A fitted model's guesses for real and hypothetical materials (not simulated directly):

crystal; method; remark; effective workfunction Φ_eff [eV]
crystalline Hf3WN4 on amorphous Al2O3; ML-DFT-r2SCAN; "a learned potential made the glass; this method failed a lab check"; 4.87